Learned estimates of DFT results for possibly hypothetical materials.

Compound; Symmetry; Theory; Result
tetragonal Sc4LaAs5; I4/m, no. 87; ML-r2SCAN; bulk modulus 86 GPa
orthorhombic AlGaBaS4; Fddd, no. 70; ML-HSE06; estimated band gap 4.08 eV